These calculated values have been blurred a little, so none is exact

Task: estimate the approximate HSE06 result for carbon replacing a gallium atom next to a manganese atom occupying a gallium site in wurtzite GaN (P63mc).
Answer: binding energy at E_F = the conduction band's bottom 0.78 eV

Q: What does approximate HSE06 give for As on Te's site next to Cl on Te's site in zinc-blende CdTe?
A: The binding energy when E_F lies at the conduction band's bottom is 0.37 eV.

Task: estimate the approximate HSE06 result for Si replacing a Hf atom paired with a Ta_Hf substitution in HfZrO4 (Pc) (an ordered alloy).
Answer: binding energy in the neutral charge state -0.21 eV

Task: estimate the approximate HSE06 result for a La_Zr substitution paired with Y substituting for Zr in monoclinic ZrO2 (P21/c).
Answer: fixed-charge binding energy (q = 0) 0.8 eV